{"formula": "Sc2Cu3Sn2Pt", "sg": "P4/mmm", "xc": "ML-DFT (r2SCAN)", "estimated band gap with spin-orbit coupling [eV]": 0.00}
{"formula": "intermetallic Ta₇Nb₄Co₄Re", "sg": "P1, No. 1", "xc": "ML-DFT (r2SCAN)", "estimated band gap with spin-orbit coupling [eV]": 0.00}
{"formula": "cesium actinium hafnium oxide (Cs₂Ac₂Hf₃O₁₀)", "sg": "I4/mmm, No. 139", "xc": "ML-hybrid DFT (HSE06)", "estimated band gap with spin-orbit coupling [eV]": 5.10}
{"formula": "platinum indium oxide (PtIn₂O₄)", "sg": "P2₁/c, No. 14", "xc": "ML-hybrid DFT (HSE06)", "estimated band gap with spin-orbit coupling [eV]": 1.50}
{"formula": "rubidium copper plutonium telluride (Rb₂CuPu₃Te₁₂)", "sg": "C2/m, No. 12", "xc": "ML-DFT (r2SCAN)", "estimated band gap with spin-orbit coupling [eV]": 0.02}
{"formula": "Al₅GaGeSe₁₀", "sg": "Pmn2₁, No. 31", "xc": "ML-r2SCAN+rVV10", "estimated band gap with spin-orbit coupling [eV]": 2.31}
{"formula": "K2SnF4", "sg": "P41", "xc": "ML-r2SCAN+rVV10", "estimated band gap with spin-orbit coupling [eV]": 4.11}
{"formula": "calcium cadmium arsenide (Ca₂CdAs₂)", "sg": "Cmc2₁, No. 36", "xc": "ML-r2SCAN+rVV10", "estimated band gap with spin-orbit coupling [eV]": 1.21}
{"formula": "intermetallic HfNb₃", "sg": "Fm3̄m, No. 225", "xc": "ML-DFT (r2SCAN)", "estimated band gap with spin-orbit coupling [eV]": 0.00}
{"formula": "Ni4Ge4Pb4Se9S3", "sg": "P-1", "xc": "ML-hybrid DFT (HSE06)", "estimated band gap with spin-orbit coupling [eV]": 1.23}
{"formula": "sodium silver thorium sulfide (Na₂Ag₂ThS₄)", "sg": "C2/m, No. 12", "xc": "ML-HSE06+D3", "estimated band gap with spin-orbit coupling [eV]": 2.44}
{"formula": "BaCaH₃Na₄S₅V", "sg": "Pm, No. 6", "xc": "ML-hybrid DFT (HSE06)", "estimated band gap with spin-orbit coupling [eV]": 2.56}
{"formula": "LaPN2", "sg": "Pnma", "xc": "ML-DFT (r2SCAN)", "estimated band gap with spin-orbit coupling [eV]": 0.70}
{"formula": "cesium iridium gold oxide (Cs₂Ir₅AuO₁₂)", "sg": "C2/m, No. 12", "xc": "ML-hybrid DFT (HSE06)", "estimated band gap with spin-orbit coupling [eV]": 0.23}
{"formula": "yttrium tungsten nitride (YWN₃)", "sg": "R3c, No. 161", "xc": "ML-hybrid DFT (HSE06)", "estimated band gap with spin-orbit coupling [eV]": 2.32}
{"formula": "intermetallic TiNb₃Mn₄", "sg": "P4/mmm, No. 123", "xc": "ML-DFT (r2SCAN)", "estimated band gap with spin-orbit coupling [eV]": 0.00}